Estimates for ideal, clean interfaces

| Compound | Method | Remark | Work of separation [J m⁻²] |
|---|---|---|---|
| Pm-3m TbHg(111) on P63/mmc Ti2AlC(0001) | ML-predicted r2SCAN+rVV10 | - | 3.03 |
| Nb2AlC (10-10) on LiH (100) | ML-predicted r2SCAN+rVV10 | this method failed a lab check: work of separation | 0.78 |
| Gd3GaO6 (110) on MgS (100) | ML-predicted r2SCAN+rVV10 | - | 0.96 |
| P-3m1 Ni2In3(0001) on P-3m1 MgCl2(0001) | ML-predicted r2SCAN+rVV10 | this method failed a lab check: work of separation | 0.22 |
| MoP (10-11) on Ta2C (10-10) | ML-predicted r2SCAN+rVV10 | - | 4.94 |
| Ta2B (101) on SiO2 (101) [I-42d] | ML-predicted r2SCAN+rVV10 | this method failed a lab check: work of separation | 2.9 |
| Fm-3m LaSb(100) on C2/m TiO(20-1) | ML-predicted r2SCAN+rVV10 | - | 1.15 |
| MnPt (110) on ilmenite-type CaSnO3 (10-14) | ML-predicted r2SCAN+rVV10 | this method failed a lab check: work of separation | 1.76 |
| Im-3m Na(110) on Fm-3m BaTe(100) | ML-predicted r2SCAN+rVV10 | this method failed a lab check: work of separation | 0.32 |
| ThIr5 (0001) on YB12 (111) | ML-predicted r2SCAN+rVV10 | - | 6.64 |
| LaRh2 (110) on NdPt2 (110) | ML-predicted r2SCAN+rVV10 | - | 3.91 |
| IrO2 (110) on tetragonal BaTiO3 (100) | ML-predicted r2SCAN+rVV10 | this method failed a lab check: work of separation | 2.25 |